Estimated by a model fitted to DFT

| formula | symmetry | system | theory | result |
|---|---|---|---|---|
| beta-Si₃N₄ | - | complex formed by a C atom occupying a Si lattice site and a Mn atom occupying a Si lattice site | estimated HSE | binding energy E_b for (C(Si)-Mn(Si))′ from C(Si)× + Mn(Si)′ (energy cost of separating the pair) 0.71 eV |
| cubic In₂O₃ | - | complex formed by a N atom occupying an O lattice site and a Ti atom occupying an In lattice site | ML-predicted HSE | binding energy E_b for (N(O)-Ti(In))× from N(O)′ + Ti(In)• (energy cost of separating the pair) 0.55 eV |
| wurtzite ZnO | P6₃mc | complex formed by a Zr atom occupying a Zn lattice site and an O vacancy | ML-HSE | binding energy E_b for (Zr(Zn)-V(O))•••• from Zr(Zn)•• + V(O)•• (energy cost of separating the pair) -1.85 eV |
| β-Ga2O3 | C2/m | As on Ga's site next to Zr on Ga's site | ML-predicted HSE | binding energy E_b for Fermi level at the conduction band minimum (energy cost of separating the pair) 0.21 eV |
| Si-I | - | complex formed by the Ni interstitial and the O interstitial | surrogate HSE | binding energy E_b for Fermi level at the conduction band minimum (energy cost of separating the pair) 0.36 eV |
| sinoite (Si₂N₂O) | - | complex formed by an As atom occupying an O lattice site and a Cu atom occupying a Si lattice site | ML-HSE | binding energy E_b for neutral defects (energy cost of separating the pair) 3.4 eV |
| ceria (CeO₂) | - | complex formed by the F interstitial and the Mn interstitial | surrogate HSE | binding energy E_b for (Fᵢ-Mnᵢ)′ from Fᵢ′ + Mnᵢ× (energy cost of separating the pair) 0.4 eV |
| CuAu-I ordered InGaAs₂ | - | complex formed by a Ge atom occupying a Ga lattice site and a Te atom occupying an As lattice site, ordered alloy phase | ML-estimated HSE | binding energy E_b for Fermi level at the valence band maximum (energy cost of separating the pair) -0.47 eV |
| h-BN | P63/mmc | Ge on B's site next to interstitial Li | surrogate HSE | binding energy E_b for neutral defects (energy cost of separating the pair) 3.64 eV |
| sapphire (Al₂O₃) | - | complex formed by a Be atom occupying an Al lattice site and a Hf atom occupying an Al lattice site | ML-estimated HSE | binding energy E_b for neutral defects (energy cost of separating the pair) 6.43 eV |
| wurtzite AlN | P6₃mc | complex formed by antisite Al on the N sublattice and a W atom occupying an Al lattice site | ML-predicted HSE | binding energy E_b for (Al(N)-W(Al))••••• from Al(N)••• + W(Al)•• (energy cost of separating the pair) -0.58 eV |
| α-quartz GeO₂ | P3₁21 | complex formed by a Sb atom occupying a Ge lattice site and the Ni interstitial | ML-predicted HSE | binding energy E_b for Fermi level in the middle of the gap (energy cost of separating the pair) 0.3 eV |